compound & space group & case & method & remark & result \\
\hline
BP & P63mc & interstitial H, in the growth that favours it most & ML-r²SCAN with HSE06 band edges & further charges may be stable & defect formation energy with E$_{F}$ halfway between the VBM and CBM 3.32 eV \\
Sn/GaAs0.75P0.125Sb0.125 on Si0.375Ge0.625(001) & - & - & ML-HSE06 + spin-orbit coupling & this method failed a lab check & CBM of GaAs$_{0.75}$P$_{0.125}$Sb$_{0.125}$ relative to Sn 0.06 eV \\
Cu$_{3}$Au(111) coating on Sc$_{2}$O$_{3}$(110) (bixbyite structure) & - & - & ML-r²SCAN+rVV10 with HSE06 band edges & - & electron barrier height 2.53 eV \\
single-layer WSe$_{2}$ in contact with Cr(100) & - & - & ML-r²SCAN+rVV10 & - & rigid work of separation 1.60 J/m^2 \\
orthorhombic TiCaOF$_{4}$ & Pbcm & - & ML-hybrid DFT (HSE06) & - & low-frequency dielectric constant 12.1 \\
tetragonal MgAs$_{4}$(100)/monoclinic BiVO$_{4}$(010) & - & - & ML-r²SCAN+rVV10 with HSE06 band edges & - & VBM of MgAs$_{4}$ relative to BiVO$_{4}$ 2.42 eV \\
orthorhombic TaPrO$_{3}$ & Pnma & - & ML-r²SCAN+U and HSE06 & - & high-frequency dielectric constant 6.31 \\
cubic Cu$_{6}$RhCo$_{4}$Sb$_{6}$ & Im-3m & - & ML-DFT-PBEsol & - & formation energy -0.06 eV atom⁻¹ \\